ML estimates for materials that may not exist

ML-DFT-r2SCAN run on K₅I₃Cl₂O₁₃ (R3c) finished: electronic permittivity by r2SCAN = 2.7
ML-HSE06, on the structure from r2SCAN+U run on CrMnO₃(OH) (Pmc2₁) finished: electronic permittivity = 5.1
ML-DFT-r2SCAN run on MgBeZn₂Se₄ (I4̄2m) finished: electronic permittivity by r2SCAN = 5.6
ML-r2SCAN+U and PBEsol+U run on ZnW₂O₆ (Cc) finished: electronic permittivity = 8
ML-DFT-HSE06 run on CrB₆H₂₄W₂ (P2₁) finished: electronic permittivity = 3.1
ML-DFT-r2SCAN run on Sr₂TiPoO₆ (Fm3̄m) finished: electronic permittivity by r2SCAN = 5.8
ML-DFT-r2SCAN run on LiMg6GaO8 (P4/mmm) finished: electronic permittivity = 3.2
ML-DFT-r2SCAN run on Hg₉Ag₂Zn₄O₁₄ (C2/m) finished: electronic permittivity by r2SCAN = 5.9
ML-DFT-r2SCAN run on Ca9Nb4B12O37 (P321) finished: electronic permittivity by r2SCAN = 3.3
ML-DFT-HSE06 run on TmIn₂Ga₂Co₃O₁₂ (P1) finished: electronic permittivity = 5.0
ML-DFT-r2SCAN run on Sr₅V₃O₁₂F (strontium vanadate fluoride) (P3̄1m) finished: electronic permittivity = 3.2
ML-DFT-r2SCAN run on Pt₂SiP₆ (Fmmm) finished: electronic permittivity by r2SCAN = 18
ML-r2SCANh run on CuGa₂Si₂N₅ (Cmc2₁) finished: electronic permittivity = 5.0
ML-DFT-r2SCAN run on ZrOTe (P1) finished: electronic permittivity by r2SCAN = 10
ML-DFT-r2SCAN run on YFeGe₂O₇ (C2/m) finished: electronic permittivity by r2SCAN = 3.9
ML-DFT-HSE06 run on KNa3PbO4 (P21) finished: electronic permittivity = 3.0
ML-DFT-HSE06 run on Bi₄GeTe₇ (P3̄m1) finished: electronic permittivity = 26
ML-r2SCAN+U and HSE06 run on Mg₂SrTa₂O₈ (C2/c) finished: electronic permittivity = 3.3
ML-DFT-HSE06 run on Y₂AlSbO₇ (Imma) finished: electronic permittivity = 3.6
ML-r2SCAN and PBEsol+U run on MoInCr₄S₈ (F4̄3m) finished: electronic permittivity = 12
ML-DFT-r2SCAN run on C₁₄H₁₉IN₂ (P1̄) finished: electronic permittivity by r2SCAN = 3.0
ML-DFT-r2SCAN run on MgMnCa2Te4 (I-4) finished: electronic permittivity by r2SCAN = 4.7
ML-r2SCAN and HSE06 run on Dy₂CuB₄O₁₀ (R3m) finished: electronic permittivity = 3.4
ML-HSE06, on the structure from r2SCAN+rVV10 run on CaMnO₃ (calcium manganese oxide) (Cmcm) finished: electronic permittivity in HSE06 = 6.3